Estimates, from a fitted model

Columns: ML-estimated bulk modulus [GPa]; ML-estimated volume per atom [Å³]; ML-estimated highest optical mode frequency [cm⁻¹]; ML-estimated Debye temperature [kelvin]
NaZn3Br6Cl | 15 28.9 301 148
copper arsenide Cu3As7 | 78 19.30 280 290
Al6Ge0.25P0.75 | 80 17.33 391 431
NiH2SeO5 | 54 10.27 2303 403
Na2O4Zn3 | 80 12.72 631 407
O7Tb2Zr2 | 170 13.25 771 521
Ni2Se | 120 13.62 268 305
barium niobium cobalt telluride Ba2Nb2Co2Te9 | 33 29.6 254 167
CeCu2Ge4O12 | 110 12.62 911 424
Ga6FeTe17 | 30 30.6 236 193
thallium cerium sulfide TlCeS2 | 43 27.8 250 202
scandium manganese oxide Sc2MnO4 | 170 12.14 653 576
YbBi intermetallic | 56 30.9 114 145
Cs2Nd7H5O14 | 77 14.69 1889 303
SrAu2(SeO4)4 | 24 15.79 949 225
LuCl2.4Br0.6 | 22 29.9 299 162
Ag6Cu3H10N2F16 | 33 11.43 2057 217
Zr3.65Sn0.35 | 90 23.0 208 257
Ta2MnCd3S3O18 | 76 13.27 1191 341
Ca2NiTeO6 | 150 11.52 743 489
CdNaP | 46 21.6 247 287
gadolinium magnesium chromium antimonide GdMg3CrSb5 | 56 25.3 267 238
Pr2P3Li | 71 21.7 389 334
Ir4Pt | 330 14.25 193 353